Estimates, from a fitted model

Each compound, then its ML-estimated bandgap [eV]
Cr0.33Ir1.67O3 = 1.41
Ta9NbO17.5Se7.5 = 1.70
K8Sr4S15 = 2.53
CdP0.99Se3I0.01 = 2.32
Ga2Ag2Sb2O3Cl8 = 3.45
Rb0.11Cs0.89SnI3 = 1.31
CuInSe0.25S1.75 = 1.35
monoclinic Ba3B2P4 (C2/c, no. 15) = 1.81
Ho2MgAl2S7 = 3.15
Rb9Yb13S24 = 2.69
SrEu2ZnS5 = 1.96
SrBr2O6 = 5.31
Gd2Ti1.98Te0.02O7 = 3.74
LiIn0.94Ga0.06Se2 = 2.68
Sn0.75Ge0.25Te = 0.34
Al0.46La0.54As = 0.80
Rb0.97K0.03Gd2Ag3Te5 = 1.17
Ba2As0.4Bi1.6Se5 = 0.96
AgSb3Se5 = 0.96
Mn2.47Cd0.53TeO6 = 2.60
Ag7Al3O8 = 2.14
Gd0.72Sc1.28Se3 = 1.17
hexagonal Li2.12Fe0.88N (P6/mmm, no. 191) = 1.07
KAg3S2 = 1.29